Properties predicted by machine learning for possibly hypothetical materials:

formula	symmetry	theory	energy of the next conduction band above the lowest one [eV]
Li₅NBr₂	Immm	ML-r2SCAN meta-GGA	1.52
cadmium lanthanum vanadium oxide (Cd₂LaV₃O₁₁)	P2₁/c	ML-r2SCAN meta-GGA	0.00
NH4Be2(BO3)F2	R3	ML-r²SCAN+rVV10	2.22
BaClI₂	C2/m	ML-r²SCAN+rVV10	2.33
BaNaAuSe₄S₄	Pmn2₁	ML-r²SCAN+rVV10	0.04
magnesium calcium oxide (MgCa₂O₃)	Cc	ML-r2SCAN meta-GGA	1.25
Ta₃SeI₆Br	P3m1	ML-r²SCAN+rVV10	0.91
Rb₂AsOF₅	I4mm	ML-r2SCAN meta-GGA	3.64
potassium lanthanum copper selenide (KLa₂CuSe₄)	Cmcm	ML-r²SCAN+rVV10	0.00
Fr2NaCl5	I4mm	ML-r²SCAN+rVV10	2.66
FrCrMoO₆(NO₃)	P2₁/c	ML-r2SCAN meta-GGA	0.00
Ga4Mo6H17O5F3	I-4	ML-r²SCAN+rVV10	0.29
sodium beryllium oxide (Na₂BeO₂)	P2₁/c	ML-r2SCAN meta-GGA	2.05
rubidium praseodymium oxide (RbPrO₂)	R3̄m	ML-r²SCAN+rVV10	2.56
Mg₂SiP₄	R3	ML-r2SCAN meta-GGA	0.30
Si₂₁H₁₇NO	C2/m	ML-r²SCAN+rVV10	0.07
H2C3NClO	C2/c	ML-r²SCAN+rVV10	0.02
Sr3Sc2TeO9	P63mc	ML-r2SCAN meta-GGA	0.15
Rb6SnRu3O7F14	P21/c	ML-r2SCAN meta-GGA	0.00
K₂Rb₃Ag₁₆H₂₄N₁₅	P1̄	ML-r²SCAN+rVV10	0.40
KAlAgGeF₉	P1̄	ML-r²SCAN+rVV10	2.82
C12H12BIN2O3	P-1	ML-r²SCAN+rVV10	0.10
KLa₂NdSc₂S₂O₁₄	P1̄	ML-r2SCAN meta-GGA	0.03
radium strontium cadmium selenide (RaSrCdSe₃)	Pnma	ML-r²SCAN+rVV10	0.28